- Re(0001) on NaTaO3(010) (orthorhombic perovskite structure): ML-r2SCAN+rVV10 with HSE06 band edges electron barrier height 0.34 eV
- Fe(110) on LaScO3(100) (orthorhombic perovskite structure): ML-r2SCAN+rVV10 (remark: this method failed a lab check) ideal work of separation (W_sep) 1.80 J/m²